Learned estimates of DFT results for materials that may not exist (not first-principles results):

Q: What does ML-PBEsol give for Tc₅Ta₂Ge₂ (#156)?
A: The phonon-limited resistivity at 300 K is 58 μΩ cm.

Task: estimate the ML-r2SCAN result for Sn₂AuAg₆ (#15).
Answer: phonon-limited resistivity at 300 K 15.2 μΩ cm

Q: What does ML-r2SCAN give for Ta₆Nb₅Ti (#123)?
A: The phonon-limited resistivity at 300 K is 32.9 μΩ cm.

Q: What does ML-PBEsol give for Zn₇Ir₆ (#71)?
A: The phonon-limited resistivity at 300 K is 24.4 μΩ cm.

Q: What does ML-PBEsol give for In₅ScS₄ (#12)?
A: The phonon-limited resistivity at 300 K is 71 μΩ cm.

Task: estimate the ML-PBEsol + SOC result for IrSrP (#198).
Answer: phonon-limited resistivity at 300 K 51 μΩ cm

Q: What does ML-PBEsol give for terbium monoselenide (#225)?
A: The phonon-limited resistivity at 300 K is 27.4 μΩ cm.

Q: What does ML-r2SCAN give for VGd₉Si₆B₄ (#71)?
A: The phonon-limited resistivity at 300 K is 127 μΩ cm.

Task: estimate the ML-r2SCAN result for Ir₅Sr (#191).
Answer: phonon-limited resistivity at 300 K 35.7 μΩ cm

Task: estimate the ML-PBEsol result for In₃TaSc₄S₅ (#31).
Answer: phonon-limited resistivity at 300 K 54 μΩ cm

Task: estimate the ML-r2SCAN result for Dy2CrC2 (C2/m).
Answer: phonon-limited resistivity at 300 K 75 μΩ cm

Task: estimate the ML-r2SCAN result for FeMo₂Ti (#216).
Answer: phonon-limited resistivity at 300 K 21.1 μΩ cm

Task: estimate the ML-r2SCAN result for PdNb₆Ti₆C₈S₈ (#12).
Answer: phonon-limited resistivity at 300 K 93 μΩ cm

Q: What does ML-r2SCAN give for Ti₂Al₂N₃ (#166)?
A: The phonon-limited resistivity at 300 K is 33.2 μΩ cm.

Q: What does ML-r2SCAN give for Cu7Pd (Fm-3m)?
A: The phonon-limited resistivity at 300 K is 2.60 μΩ cm.

Q: What does ML-r2SCAN give for As₃O₂ (#166)?
A: The phonon-limited resistivity at 300 K is 54 μΩ cm.